Machine-learning estimates, not calculations

## cubic Na2S (110) on orthorhombic LaInO3 (100)
ML-predicted r2SCAN+rVV10 results
work of separation per unit area: 0.83 J/m^2

## cubic RuAl (111) on orthorhombic Ba2ZnBi2 (011)
ML-predicted r2SCAN+rVV10 results
remark: this method failed a lab check: work of separation
work of separation per unit area: 2.36 J/m^2